A fitted model's guesses (not simulated directly).

Crystal  Symmetry  System  Method  Result
YIr on InGaAs2(110)  -  -  ML-r2SCAN  interface energy -0.3 J/m²
Ac2AsTe  P4/mmm  Ac vacancy migration, path: the easiest  ML-r2SCAN+rVV10 on a learned potential's paths  migration barrier 2.1 eV